Estimates for ideal, clean interfaces

estimated r2SCAN+rVV10 predicts that BaCu2Se2(001) [Pnma] deposited on ceria(111) [Fm-3m] has a work of separation of 0.84 J/m².
estimated r2SCAN+rVV10 gives tantalum ditelluride (20-1) [C2/m] deposited on NbPd3(101) [I4/mmm] a work of separation of 2.15 J/m².
estimated r2SCAN+rVV10 gives niobium nitride (10-12) [P-6m2] deposited on boron nitride (0001) [P6_3/mmc] (remark: this method failed a lab check: work of separation) a work of separation of 0.87 J/m².
estimated r2SCAN+rVV10 predicts that niobium monoboride (001) [Cmcm] deposited on dititanium nitride (110) [P4_2/mnm] has a work of separation of 4.5 J/m².